Values estimated by a neural network for known or invented materials (not first-principles results)

Task: estimate the ML model of a dielectric-dependent hybrid + SOC result for Bi₀.₅La₀.₅ScO₃/Sr₀.₅Ba₀.₅TiO₃, strained to BiLuO₃ (001) (remark: this method failed a lab check).
Answer: electron barrier from La₀.₅Bi₀.₅ScO₃ into Ba₀.₅Sr₀.₅TiO₃ -1.11 eV